Estimated by a model fitted to DFT

monoclinic HfO2 (P21/c), Al_Hf-Se_O complex
functional: estimated HSE06
remark: shallow levels aren't counted
location of ε(+5/+3) above the valence band edge: 0.95 eV

wurtzite GaN (P63mc), complex of an O_N substitution and a Sr atom occupying a Ga site
functional: ML-predicted HSE06
energy lowering upon pairing, O_N(+1) + Sr_Ga(0) → O_N–Sr_Ga(+1): 0.86 eV

litharge-type SnO, substitutional P on the Sn sublattice beside a Ga_O substitution
functional: estimated HSE06
binding energy in the neutral charge state: 1.9 eV

2H-WSe2, beryllium in place of one tungsten atom next to silicon in place of one selenium atom
functional: estimated HSE06
binding energy at E_F = mid-gap: 0.75 eV

ZnTe (F-43m), 0 state of Ti_Zn bound to a nearest-neighbour Zn vacancy, zinc-blende
functional: surrogate HSE06
migration barrier: 1.48 eV

Hf0.5Zr0.5O2 in hafnia's polar orthorhombic form, with Hf and Zr in alternate (001) planes, Y on Hf's site next to a vacancy of Hf
functional: ML-HSE06
remark: shallow levels aren't counted
+1/0 thermodynamic level (from VBM): 0.74 eV

zinc-blende AlAs (F-43m), Cl at an interstitial site as a nearest neighbour of O occupying one As site
functional: ML-HSE06
remark: shallow levels aren't counted
ε(0/-2) − E_V: 1.94 eV

wurtzite ZnO, nearest-neighbor pair of sodium on the zinc site and manganese in place of one zinc atom
functional: surrogate HSE06
remark: shallow levels aren't counted
position of the 0/-1 level above the VBM: 1.57 eV

rock-salt MgO, substitutional cadmium on the magnesium sublattice next to gallium replacing an oxygen atom
functional: ML-estimated HSE06
binding energy for Cd_Mg(0) + Ga_O(+3) → Cd_Mg–Ga_O(+3): 0.57 eV

alpha-Al2O3, Fe substituting for Al with the Ca_Al substitutional defect as its nearest neighbour
functional: estimated HSE06
complex binding energy for total charge +2: 0.47 eV

zinc-blende GaSb, Hf_Ga-V_Ga pair [+2]
functional: ML-HSE06
migration barrier: 1.89 eV

quartz (SiO2) (P3221), interstitial K next to interstitial Na
functional: ML-HSE06
binding energy of the complex formed via K_i(-1) + Na_i(+1) → K_i–Na_i(0): 1.94 eV

zinc-blende GaAs, F substituting for As paired with a P atom occupying an As site
functional: surrogate HSE06
binding energy with the Fermi level at the conduction band's bottom: 0.34 eV

hexagonal La2O3 (P-3m1), Al_La-C_O complex
functional: surrogate HSE06
Fermi-level-dependent binding energy at the conduction band's bottom: 0.17 eV

bixbyite Y2O3, Ti at a site normally held by Y next to Mo occupying one Y site
functional: ML-estimated HSE06
binding energy with the Fermi level at mid-gap: 0.14 eV

tetragonal SrTiO3, Ge in place of one Sr atom beside Be in place of one Sr atom
functional: ML-estimated HSE06
defect-pair binding energy for Be_Sr(0) + Ge_Sr(+2) → Be_Sr–Ge_Sr(+2): 0.4 eV